README: all listed values are machine-learned estimates of what the stated method would give and should not be cited as calculations or measurements. Some random noise has been added.

In the ML-HSE06 description of the Nb interstitial attached to a dopant-vacancy complex of composition Ge4V in Si (Fd-3m), the sequential binding energy (energy with which the preformed neutral cluster holds one further neutral interstitial) is 3.0 eV.
For an interstitial Ni atom and one Sc atom in place of a host Si atom side by side in SiGe (remark: all defects neutral), the defect-defect binding energy expected from ML-HSE06 is about 1.5 eV.
The ML-HSE06 result for the binding energy (neutral pair relative to its separate neutral parts, positive if bound) of the nearest-neighbour configuration of the Ca_Si substitutional defect and Au at a site normally held by Ge in SiGe, ordered as zinc blende (the real alloy is random) is 1.6 eV.
If you need the interstitial trapping energy (energy before capture minus energy after, neutral charge states throughout) for the Li_i defect bound to the SnV cluster in Si, ML-HSE06 gives about 1.1 eV.
At the ML-HSE06 level, the incremental binding energy (separate cluster and interstitial minus the combined complex, all neutral) for a complex of one vacancy and two Si on adjoining lattice sites in germanium with the O_i defect attached is 3.08 eV.
The entry for one Li atom in place of a host Ge atom and substitutional As on the Ge site in adjacent positions in the SiGe lattice records the ML-HSE06 pair binding strength (energy by which the neutral pair lies below its separate neutral constituents) as 1.01 eV.
Our ML-HSE06 estimate of the pairing energy (isolated neutral defects minus neutral pair, positive if bound) for a vacancy left by a missing Ge atom adjacent to substitutional Br on the Ge site in SiGe (F-43m) is about 3.0 eV.
Evaluating the pair binding strength (energy by which the neutral pair lies below its separate neutral constituents) for an interstitial Ag atom directly beside substitutional Fe on the Si site in SiGe, ordered as zinc blende (the real alloy is random) with ML-HSE06 gives 1.7 eV.
Property: pair dissociation energy (energy needed to split the neutral pair into isolated neutral defects); system: substitutional Co and Cu occupying one Ge site on neighbouring sites in germanium; ML-HSE06 value: -0.1 eV.
This section concerns a single Ti interstitial added to a vacant site bordered by three Sb in substitutional positions in silicon (remark: all defects neutral), whose binding energy of the added interstitial in ML-HSE06 is about 1.89 eV.
Result for the defect in Si (Fd-3m) made by adding one Ni atom in an interstitial position to the vacancy-dopant cluster Sb4V, ML-HSE06 level, attachment energy (one extra neutral interstitial joining a neutral cluster, positive if bound): about 1.5 eV.
Next is the defect in Ge (Fd-3m) made by adding a single Au interstitial to a vacancy decorated with one Sb on adjacent substitutional sites (remark: all defects neutral), where ML-HSE06 puts the interstitial trapping energy at 4.50 eV.
Property: defect-defect binding energy; system: substitutional Cr next to Cu at a site normally held by Ge in germanium (remark: all defects neutral); ML-HSE06 value: 0.24 eV.
The table lists the ML-HSE06 pair binding energy for silicon with substitutional Ru sitting right next to the Cr interstitial (remark: all defects neutral) as about 1.7 eV.
With ML-HSE06, the binding energy (energy released when two neutral defects form a neutral pair) for one Pd atom in an interstitial position with the Sb_Ge substitutional defect as its nearest neighbour in Ge is about 0.2 eV.
For the pair dissociation energy (energy needed to split the neutral pair into isolated neutral defects) of the B-on-Ge substitution adjacent to the W interstitial in SiGe, ML-HSE06 yields 1.08 eV.
This section concerns a pair of adjacent defects in Si (Fd-3m) comprising one Pd atom in an interstitial position and Al occupying one Si site, whose pair binding strength (energy by which the neutral pair lies below its separate neutral constituents) in ML-HSE06 is about 1.3 eV.
Checked the ML-HSE06 binding energy (cost of moving the two defects far apart, all species neutral) for the Be_Ge substitutional defect next to a single Nb interstitial in germanium and got 1.9 eV.
